Compound  Symmetry  Method  Cell volume per atom [Å³ per atom]
PdAu2Sn6  C2/m  ML-DFT-r2SCAN  25
Sc2Ge  P-4m2  ML-DFT-r2SCAN  21
W6Mo5Ge  Immm  ML-DFT-r2SCAN  16
Mg3Ga8O3N8HF  Cmc21  ML-HSE06+D3  11
Lu3CoIn3Ge2  P-62m  ML-DFT-r2SCAN  21
Cu3Hg9Te8Se4  Pca21  ML-r2SCAN+rVV10  29
CdAl2O4  Fd-3m  ML-r2SCAN+U  11
Ag3S2  Fdd2  ML-DFT-r2SCAN  20
Hf3Co2NiAl3  P-62m  ML-DFT-r2SCAN  15
WPt2Cu  P4/mmm  ML-DFT (LDA)  14
WMo3Te6Se2  P3m1  ML-r2SCAN+rVV10  24
Ca10Al7Zn17Pt21  R3m  ML-DFT-r2SCAN  18